Surrogate-model predictions

{"formula": "CaTiO3(100) covered by HfSi(110)", "xc": "estimated r2SCAN+rVV10", "remark": "this method failed a lab check: work of separation", "work of separation [J/m²]": 1.91}
{"formula": "NbB(010) covered by NiSi2(111)", "xc": "estimated r2SCAN+rVV10", "work of separation [J/m²]": 4.18}
{"formula": "F-43m CdSe(110) on I-42d CuGaS2(110)", "xc": "estimated r2SCAN+rVV10", "work of separation [J/m²]": 0.46}
{"formula": "Mo2C(010) covered by NiAl(110)", "xc": "estimated r2SCAN+rVV10", "work of separation [J/m²]": 3.76}
{"formula": "KAgO(101) covered by V2AlC(0001)", "xc": "estimated r2SCAN+rVV10", "remark": "this method failed a lab check: work of separation", "work of separation [J/m²]": 2.56}
{"formula": "Ca(001)–ThO2(111) (fluorite structure) interface", "xc": "estimated r2SCAN+rVV10", "remark": "this method failed a lab check: a work of adhesion's change between two substrates", "work of separation [J/m²]": 0.95}
{"formula": "GaF3(10-14) covered by MoC(11-20)", "xc": "estimated r2SCAN+rVV10", "remark": "this method failed a lab check: work of separation", "work of separation [J/m²]": 1.78}
{"formula": "Pnma CaSnO3(010) on Fm-3m Mg2Sn(111)", "xc": "estimated r2SCAN+rVV10", "work of separation [J/m²]": 2.19}
{"formula": "RuAl(100) covered by CoGa3(111)", "xc": "estimated r2SCAN+rVV10", "work of separation [J/m²]": 4.85}
{"formula": "Pd7Se2(001) covered by LaRu2(100)", "xc": "estimated r2SCAN+rVV10", "work of separation [J/m²]": 3.93}
{"formula": "Im-3m Ra(110) on Pnma ZrGe(010)", "xc": "estimated r2SCAN+rVV10", "work of separation [J/m²]": 1.58}
{"formula": "Ag2O3(010) covered by SrZnF4(001)", "xc": "estimated r2SCAN+rVV10", "work of separation [J/m²]": 1.15}
{"formula": "P(010) covered by hexagonal Co(10-11)", "xc": "estimated r2SCAN+rVV10", "remark": "this method failed a lab check: work of separation", "work of separation [J/m²]": 3.02}
{"formula": "Pb2ZrTiO6(110) [perovskite (100)] covered by CuCrO2(1-102)", "xc": "estimated r2SCAN+rVV10", "work of separation [J/m²]": 1.73}
{"formula": "Pnma YCuS2(100) on Fm-3m PbSe(100)", "xc": "estimated r2SCAN+rVV10", "work of separation [J/m²]": 0.39}
{"formula": "CuZn(110) on Nb-ended Nb2AlC(0001) (211 MAX structure)", "xc": "estimated r2SCAN+rVV10", "remark": "this method has passed no lab check, and failed one on pairs that react", "work of separation [J/m²]": 4}
{"formula": "Gd2BiO2(001) covered by Ti2InN(0001)", "xc": "estimated r2SCAN+rVV10", "work of separation [J/m²]": 3.31}
{"formula": "P42/mnm RuO2(110) on P-3m1 Ge2Sb2Te5(0001)", "xc": "estimated r2SCAN+rVV10", "remark": "this method failed a lab check: work of separation", "work of separation [J/m²]": 0.54}
{"formula": "Pn-3m Cu2O(110) on Pm-3m RbCaF3(100)", "xc": "estimated r2SCAN+rVV10", "work of separation [J/m²]": 0.88}
{"formula": "Cmcm CrB(111) on P4/nmm AgLaOS(001)", "xc": "estimated r2SCAN+rVV10", "remark": "this method failed a lab check: work of separation", "work of separation [J/m²]": 1.71}
{"formula": "Fm-3m NbN(100) on I41/amd YPO4(110)", "xc": "estimated r2SCAN+rVV10", "remark": "this method failed a lab check: work of separation", "work of separation [J/m²]": 0.92}
{"formula": "FeCo(110) covered by ScAl3(110)", "xc": "estimated r2SCAN+rVV10", "work of separation [J/m²]": 3.65}
{"formula": "La(111) on YVO4(110) (zircon structure)", "xc": "estimated r2SCAN+rVV10", "remark": "this method failed a lab check: a work of adhesion's change between two substrates", "work of separation [J/m²]": 1.53}
{"formula": "Ag(001) on Sn-ended Ti2SnC(0001) (211 MAX structure)", "xc": "estimated r2SCAN+rVV10", "remark": "this method has passed no lab check, and failed one on pairs that react", "work of separation [J/m²]": 1.85}
{"formula": "TbHg(100) covered by V3Si(110)", "xc": "estimated r2SCAN+rVV10", "work of separation [J/m²]": 3.44}
{"formula": "TiO2(101) (P4_2/mnm) covered by Pb(100)", "xc": "estimated r2SCAN+rVV10", "remark": "this method failed a lab check: work of separation", "work of separation [J/m²]": 0.48}
{"formula": "LiPd(0001) covered by Gd2BiO2(101)", "xc": "estimated r2SCAN+rVV10", "work of separation [J/m²]": 1.58}
{"formula": "TiB(210) covered by VTc(110)", "xc": "estimated r2SCAN+rVV10", "work of separation [J/m²]": 4.89}
{"formula": "trigonal SiO2(01-11) covered by Ca3PN(110)", "xc": "estimated r2SCAN+rVV10", "work of separation [J/m²]": 1.91}
{"formula": "P42/mnm RuO2(101) on Pnma Ca2GeO4(100)", "xc": "estimated r2SCAN+rVV10", "remark": "this method failed a lab check: work of separation", "work of separation [J/m²]": 0.69}
{"formula": "I4/m Hf5Te4(110) on Pnma MoO3(100)", "xc": "estimated r2SCAN+rVV10", "remark": "this method failed a lab check: work of separation", "work of separation [J/m²]": 1.4}
{"formula": "Pnma Cr3C(010) on Pm-3m MgPd(111)", "xc": "estimated r2SCAN+rVV10", "work of separation [J/m²]": 3.87}